Values estimated by a neural network for materials that may not exist (not simulated directly)

Formula  Space group  Functional  Result
AuLa$_{3}$GeS$_{7}$  P6$_{3}$, no. 173  ML-r2SCAN  bulk modulus 66 GPa
AgCdO$_{4}$  I4$_{1}$/a, no. 88  ML-r2SCAN+U  predicted band gap 0.33 eV